Surrogate-model predictions

wurtzite GaN (space group P63mc), Ti on Ga's site next to interstitial Be / ML-predicted HSE (remark: shallow levels aren't counted) / transition level above valence band (+3/+2) 1.65 eV
alpha-Ge, Ga(Ge)–Sb(Ge) / ML-estimated HSE / binding energy (positive if they attract) (between neutral defects) 1.19 eV
rutile SnO2 (space group P42/mnm), Ga(Sn)–Zr(Sn) / ML-HSE / binding energy (positive if they attract) (between neutral defects) 0.28 eV
HfO2 (space group Pca21), Y(Hf)–V(Hf) / ML-HSE (remark: shallow levels aren't counted) / transition level above valence band (-3/-5) 2.18 eV
ZrSiO4 (space group I41/amd), Ag(Zr)–C(i) / ML-estimated HSE (remark: shallow levels aren't counted) / transition level above valence band (-3/-4) 6.09 eV
θ-Al2O3 (space group C2/m), Hf(Al)–Y(Al) / surrogate HSE / binding energy (positive if they attract) (Hf_Al(+1) + Y_Al(0) → Hf_Al–Y_Al(+1)) 0.1 eV
In2O3 (space group Ia-3), N migration by the vacancy mechanism, bixbyite, on O's site, paired with a vacancy of O, charge -1 / estimated r²SCAN / migration barrier 2.32 eV
MgO (space group Fm-3m), Al(Mg)–Co(i) / ML-estimated HSE / binding energy (positive if they attract) (between neutral defects) 1.31 eV
4H-SiC (space group P63mc), interstitial Li next to interstitial Li / ML-HSE / binding energy (positive if they attract) (between neutral defects) 1.51 eV
ordered Hf0.5Zr0.5O2 (space group Pc), Ti(Zr)–H(i), ordered alloy structure / ML-estimated HSE / binding energy (positive if they attract) (between neutral defects) 1.95 eV
cubic Y2O3 (space group Ia-3), Be on Y's site next to Si on Y's site / estimated HSE / binding energy (positive if they attract) (Be_Y(-1) + Si_Y(+1) → Be_Y–Si_Y(0)) 0.89 eV
rutile TiO2 (space group P42/mnm), Li(Ti)–Cu(i) / ML-estimated HSE / binding energy (positive if they attract) (Li_Ti(-3) + Cu_i(+1) → Li_Ti–Cu_i(-2)) 0.51 eV
beta-Si3N4, Lu(Si)–Zr(Si) / ML-estimated HSE (remark: shallow levels aren't counted) / transition level above valence band (-1/-2) 4.81 eV
quartz (SiO2) (space group P3221), Fe(Si)–F(i) / estimated HSE (remark: shallow levels aren't counted) / transition level above valence band (0/-1) 2.43 eV
wurtzite AlN (space group P63mc), Zn(Al)–Cl(i) / ML-predicted HSE / binding energy (positive if they attract) (Zn_Al(-1) + Cl_i(0) → Zn_Al–Cl_i(-1)) 0.5 eV
rutile GeO2, Al(i) diffusion, singly positive / ML-predicted r²SCAN / migration barrier 1.38 eV